These calculated values have been blurred a little, so none is exact.

With approximate hybrid DFT (HSE06), the E$_b$ ($\mathrm{S_{P}}^{•}$ + $\mathrm{Zn_{In}}$′ ⇌ ($\mathrm{S_{P}}$-$\mathrm{Zn_{In}}$)$^{×}$, energy cost of separating the pair) for a sulfur–zinc defect pair ($\mathrm{S_{P}}$–$\mathrm{Zn_{In}}$) in zincblende InP (F$\bar{4}$3m) is about 0.37 eV.
At the approximate DFT (r2SCAN) level, the segregation energy relative to bulk silicon for indium occupying Ge or Si lattice sites at the interface of Si$_{0.75}$Ge$_{0.25}$ on (001)-oriented silicon (sheet concentration of 0.84×10¹⁴ atoms/cm²) (remark: the alloy is an ordered stand-in) is about -0.04 eV.
The E$_b$ ($\mathrm{B_{Al}}^{×}$ + $\mathrm{Zr_{Al}}^{×}$ ⇌ ($\mathrm{B_{Al}}$-$\mathrm{Zr_{Al}}$)$^{×}$, energy cost of separating the pair) obtained with approximate hybrid DFT (HSE06) for a boron–zirconium defect pair ($\mathrm{B_{Al}}$–$\mathrm{Zr_{Al}}$) in 2H-AlN is 0.7 eV.
If you need the n-SBH change for In for Ge in plane 1 (site 3, with 2 Ti, 1 Ge and 2 Si as neighbours) at a contact of amorphous Ti0.33(Si,Ge)0.67 on Si0.5Ge0.5, sample 3, approximate r²SCAN (VASP, relaxed, spin orbit: False) gives about 0.21 eV.
The approximate DFT (r2SCAN) data give the E(-1/-3) - E$_{VBM}$ for a lanthanum–silicon defect pair ($\mathrm{La_{Hf}}$–$\mathrm{Si_{Hf}}$) in ordered Hf$_{0.5}$Zr$_{0.5}$O$_2$ (Pc, ordered alloy structure) (remark: La_Hf–Si_Hf(-1) can rearrange into a lower defect; some electrons of La_Hf–Si_Hf(-3) may be the host's own) as about 4.59 eV.
We consider an aluminum–vacancy defect pair ($\mathrm{Al_{Zn}}$–$\mathrm{Va_{Zn}}$) in ZnGaInO$_4$ (P2/m, ordered alloy structure), for which the approximate DFT (r2SCAN) lowest energy found relative to the nearest-neighbour configuration for defects 4.68 Å apart in charge state -1 is about 0.13 eV.
System: interstitial O at the Si$_{0.5}$Ge$_{0.5}$/Ge(001) interface (sheet concentration of 1.55×10¹⁴ atoms/cm²) (remark: the alloy is an ordered stand-in); functional: approximate DFT (r2SCAN); segregation energy relative to bulk germanium: about -1.78 eV.
For a germanium–hafnium defect pair ($\mathrm{Ge_{Al}}$–$\mathrm{Hf_{Al}}$) in wurtzite AlN (P6$_3$mc), the approximate hybrid DFT (HSE06) E$_b$ (neutral defects, energy cost of separating the pair) is about 1.5 eV.
With exchange and correlation described by approximate hybrid DFT (HSE06), the segregation energy relative to bulk germanium for Bi replacing Ge or Si at the interface between Ge and the Si(001) substrate (sheet concentration of 1.69×10¹⁴ atoms/cm²) is -0.14 eV.
If you need the ΔE$_c$ (Ca$_3$PN relative to Ca$_3$WO$_6$) for cubic antiperovskite Ca$_3$PN(110) grown on double perovskite Ca$_3$WO$_6$(10$\bar{1}$), approximate r²SCAN+rVV10 with HSE06 band edges gives 1.22 eV.
The approximate hybrid DFT (HSE06) functional places the E(+3/+2) - E$_{VBM}$ for a carbon–vacancy defect pair ($\mathrm{C_{O}}$–$\mathrm{Va_{O}}$) in ordered Hf$_{0.5}$Zr$_{0.5}$O$_2$ (Pc, ordered alloy structure) at 2.70 eV.
Method: approximate LDA (Quantum ESPRESSO, on a learned potential's structure); property: segregation energy per defect; structure: a Σ3(111) Cu bicrystal with O inserted at grain-boundary interstitial site 3 (3× supercell); value: about -0.39 eV.
The approximate DFT (r2SCAN) value of the lowest energy found relative to the nearest-neighbour configuration for defects 4.49 Å apart in charge state -1 for a chlorine–lithium defect pair ($\mathrm{Cl_{O}}$–$\mathrm{Li_{Ga}}$) in monoclinic Ga$_2$O$_3$ is about 1.11 eV.
According to approximate hybrid DFT (HSE06), the E$_{mig}$ for 3D diffusion for platinum diffusing interstitially in rhombohedral AlLaO$_3$ (charge state +2) equals about 4.21 eV.
